Estimates, from a fitted model

Columns: ML-estimated mean atomic volume [Å³]; ML-estimated rigidity modulus [GPa]
Ag<sub>3</sub>Ni<sub>2</sub>Ge<sub>3</sub>P<sub>6</sub> | 17.10 40.6
ordered Rb<sub>0.5</sub>Li<sub>1.5</sub>O | 12.76 26.2
Sr2Si2S | 25.6 32.6
Sm₂LiRbSe₄ | 27.8 23.3
Br<sub>3</sub>I (space group P-1) | 35.2 5.4
Pd<sub>5</sub>Cr<sub>2</sub>Yb | 15.58 56
TiSb<sub>2</sub>Pb | 25.2 30.3
Yb2W2O7 | 11.94 79
K<sub>2</sub>V<sub>4</sub>Ti<sub>2</sub>O<sub>15</sub> | 14.84 29.9
CrK<sub>3</sub>F<sub>6</sub> | 16.19 19.0
BaTl2Te2 | 37.0 13.4
SnH<sub>8</sub>C<sub>5</sub>SCl<sub>3</sub>O (space group P-1) | 13.95 4.94
BeAlTiO<sub>5</sub>H | 9.08 89
IrZrBa<sub>2</sub>O<sub>6</sub> | 13.85 74
Pt<sub>10</sub>BaP<sub>6</sub> | 16.59 47.0
B<sub>2</sub>Pd | 9.31 84